YCaNaF6 (space group P-31c) | ML-HSE06 hybrid DFT | predicted band gap E_g: 9.45 eV
AlZn5 (space group Amm2) | ML-r2SCAN meta-GGA | Drude plasma frequency: 8.95 eV
Ba2TaMoN5 (space group Cmc21) | ML-r2SCAN meta-GGA | predicted band gap E_g: 1.85 eV
amorphous (Y2O3)0.389(SiO2)0.431(TiO2)0.181 | ML-r2SCAN meta-GGA (remark: a learned potential made the glass) | predicted electronic gap counting tail states: 3.55 eV
(110)-oriented Ir6LaGe4 surface (space group Pnnm) | ML-RPBE | E_ad of H using RPBE: -0.65 eV
Zn24AlSr2 (space group P222) | ML-r2SCAN meta-GGA | incompressibility: 78 GPa
Sc2Si2C3 (space group C2/m) | ML-r2SCAN meta-GGA | ρ(300 K): 26.2 micro-ohm cm
Zr (space group P63/mmc), dilute Al solute | ML-r2SCAN meta-GGA | solution energy relative to the elemental solute: -0.83 eV
Mn4AsRhV2O12 (space group P-1) | ML-r2SCAN+U, with HSE06's ε∞ | static relative permittivity: 18.9
amorphous HfO2/PtTl interface | ML-r2SCAN meta-GGA (remark: a learned potential made the glass; this method failed a lab check) | eWF: 4.22 eV
TiFe/SiGe (110) | ML-r2SCAN meta-GGA | interface energy E_int: 0.69 J/m^2
NbRuSr4O8 (space group Cmmm), F(O) center, in the growth that favours it most | ML-r2SCAN with HSE06 band edges (remark: further charges may be stable) | defect formation energy at mid-gap: 0.87 eV
Be(0001) on NaF(001) (rock salt structure) | ML-r2SCAN+rVV10 (remark: this method failed a lab check) | W_sep: 0.24 J/m^2
tetragonal Sn (100)/tetragonal BaTiO3 (210) interface | ML-r2SCAN+rVV10 (remark: this method failed a lab check) | W_sep: 0.80 J/m^2
amorphous (SiO2)0.713(TiO2)0.149(La2O3)0.064(ZrO2)0.074 | ML-r2SCAN+rVV10 (remark: a learned potential made the glass) | mass density: 3.18 g cm⁻³
amorphous Si0.47Y0.42La0.11O1.305N0.287 | an ML model of a learned potential | mass density: 4.28 g cm⁻³
PtCaF6 (space group P-31c) | ML-HSE06 hybrid DFT | high-frequency dielectric constant: 2.30
Mn2Hf3C4 (space group Cmmm) | ML-r2SCAN meta-GGA | incompressibility: 194 GPa
La2Ti4AuSb3 (space group P-4m2) | ML-r2SCAN meta-GGA | Drude plasma frequency: 1.71 eV
Sb3Mo on amorphous HfO2 | ML-r2SCAN meta-GGA (remark: a learned potential made the glass) | rigid work of separation: 0.29 J/m^2
stack of two Nb3WTe8 monolayers | ML-r2SCAN+rVV10 (remark: this method failed a lab check) | work of separation W_sep: 0.375 J/m^2
amorphous (SrO)0.55(SiO2)0.24(MgO)0.21 | an ML model of a learned potential | mass density: 3.85 g cm⁻³
RhPS (space group P21/c), Se on S's site | ML-r2SCAN with HSE06 band edges (remark: further charges may be stable) | ε(0/−) − E_v: 1.65 eV
NaLaSe2 (space group R-3m) | ML-r2SCAN+rVV10 | elastic shear modulus: 23.4 GPa
amorphous Y50Si35Al7Sc8 oxide | ML-HSE06 hybrid DFT (remark: a learned potential made the glass) | predicted electronic gap counting tail states: 5.57 eV
amorphous Si17Sb19Te43Se21 (at.%) | ML-r2SCAN meta-GGA (remark: a learned potential made the glass) | dielectric constant κ (static): 17.3
Mn2MgSe3 (space group P6_3/mcm) | ML-r2SCAN meta-GGA | elastic shear modulus: 35.8 GPa
(103)-oriented TiAg2CaS4 surface (space group I-42m) | ML-r2SCAN meta-GGA | E_surf: 0.42 J/m^2
Y3La4P3S6 (space group P31m) | ML-r2SCAN+rVV10 | elastic shear modulus: 38.8 GPa
CuCo2Cl6 (space group C2/c) | ML-r2SCAN+U+rVV10 | effective mass of electrons: 16.9 mₑ
orthorhombic perovskite-structured LaGaO3 (010)/Pt (001) interface | ML-r2SCAN+rVV10 with HSE06 band edges | electron injection barrier: 3.30 eV
amorphous (Ta2O5)0.76(Ga2O3)0.24 | ML-r2SCAN+rVV10 (remark: a learned potential made the glass) | mass density: 7.00 g cm⁻³